Estimates for ideal, clean interfaces

Compound  Functional  Remark  Work of interfacial separation [J m-2]
I4/mcm CuAl2(110) on I-42d MgGeAs2(110)  estimated r²SCAN+rVV10  this method failed a lab check: work of separation  1.2